Machine-learning estimates, not calculations

crystal; symmetry; case; theory; result
zinc-blende aluminum arsenide; -; interstitial C diffusion, charge state -1; ML-predicted r²SCAN; migration barrier 0.99 eV
zinc-blende SiGe; F-43m; O on Si's site next to Sn on Ge's site, an ordered alloy; surrogate HSE; pairing energy for (O_Si-Sn_Ge) (q = +1) from O_Si (q = +1) + Sn_Ge (q = 0) (positive if bound) 0.58 eV
zinc-blende ZnS; F-43m; Na on Zn's site next to Ni on Zn's site; ML-predicted HSE; pairing energy for (Na_Zn-Ni_Zn) (q = 0) from Na_Zn (q = -1) + Ni_Zn (q = +1) (positive if bound) 0.6 eV
α-gallium nitride; -; F–Mo complex (Fᵢ–Mo_Ga); estimated HSE; pairing energy for (Mo_Ga-Fᵢ) (q = +1) from Mo_Ga (q = +2) + Fᵢ (q = -1) (positive if bound) 1.34 eV
rutile tin dioxide; P4₂/mnm, no. 136; Sc–In complex (ScSn–InSn); ML-estimated HSE; pairing energy for neutral pair from neutral constituents (positive if bound) 0.73 eV
ordered Hf₀.₅Zr₀.₅O₂; Pc, no. 7; Mn–Y complex (Mnᵢ–Y_Zr), ordered mixed crystal; ML-HSE; pairing energy for (Y_Zr-Mnᵢ) (q = -1) from Y_Zr (q = -1) + Mnᵢ (q = 0) (positive if bound) 0.16 eV
α-alumina; -; Ta–Ga complex (TaAl–GaAl); estimated HSE; pairing energy for Fermi level at the conduction band minimum (positive if bound) -0.18 eV
monoclinic hafnium oxide; P2₁/c, no. 14; defect pair of vanadium in an interstitial position and Sn incorporated on the Hf sublattice; ML-predicted HSE; pairing energy for (Sn_Hf-vanadiumᵢ) (q = +1) from Sn_Hf (q = 0) + vanadiumᵢ (q = +1) (positive if bound) 0.4 eV